Estimates from a network trained on simulations:

ML-r²SCAN run on tetragonal SrLaY10Mg12 (P-421c, #114) finished: unscreened Drude plasma energy = 2.45 eV
ML-r²SCAN run on Ba4Ga6O12S (P42/m) finished: Debye temperature θD = 317 K